Task: estimate the ML-r²SCAN result for Ba9Y3Zr2Ta4Co6 (space group P-4m2).
Answer: heat of formation 0.1 eV per atom

Q: What does ML-r²SCAN give for the Au host with N solute at T = 600 K?
A: The Gibbs free energy of grain boundary segregation is -0.3 eV.

Q: What does ML-r²SCAN+U give for MnMoO4 (space group I4_1/a, no. 88)?
A: The electron effective mass m* is 3 mₑ.

Q: What does ML-r²SCAN+rVV10 give for Pt(111) on a ZrN(001) substrate (remark: this method failed a lab check)?
A: The work of separation is 3.9 J m⁻².